Learned estimates of DFT results for real and hypothetical materials.

[ML-r²SCAN] Sr2Ag4SiAu3 in P-4m2: compression modulus = 73 GPa
[ML-r2SCAN+rVV10] As6MoO4P6Ti7W in Ibam, #72: compression modulus = 143 GPa
[ML-r²SCAN] NaAgNb2O4F4 in P2/c: compression modulus = 69 GPa
[ML-r²SCAN] AlNi6Si in P-6m2, #187: compression modulus = 218 GPa
[ML-r²SCAN] AsGePt2Sn in I4mm, #107: compression modulus = 121 GPa
[ML-r2SCAN+rVV10] Tl2BiScTe4 in P2/m: compression modulus = 38.2 GPa
[ML-r²SCAN] Ag4La3Si2 in C2/m, #12: compression modulus = 71 GPa
[ML-r2SCAN+rVV10] CrLiTe2 in P2_1, #4: compression modulus = 41.8 GPa